| crystal | symmetry | case | functional | result |
|---|---|---|---|---|
| BaSnC | P21/c | - | ML-r2SCAN meta-GGA | volume 30.0 Å³/atom |
| Cu1 O4 Rh1 Zn1 | Imma | - | ML-r2SCAN meta-GGA | vibrational free energy (298 K) 43 meV/atom |
| ordered K0.75Na0.25Cl | I4/mmm | - | ML-r2SCAN+rVV10 shifted to the HSE06 gap | efficiency of an ideal solar cell 0.5 μm thick by direct absorption 0.0 % |
| Cl6 Cr1 Ta1 | R-3 | - | ML-r2SCAN+U and HSE06 | reflectance below the gap 0.115 |
| La2 O7 P2 | P-1 | - | ML-r2SCAN+U | magnetic moment 0.000 μB/atom |
| ordered PbBr1.5Cl0.5 | C2/m | - | ML-r2SCAN shifted to the HSE06 gap with spin–orbit coupling | Abbe number 12.0 |
| Bi2 Ca1 Cu2 | Cmcm | neutral missing calcium atom | ML-r2SCAN meta-GGA | change of the net moment by a vacancy -0.002 μB |
| Au1 In1 Se2 | I-42m | - | ML-r2SCAN+rVV10 shifted to the HSE06 gap | direct absorption at 589 nm 0.0 per μm |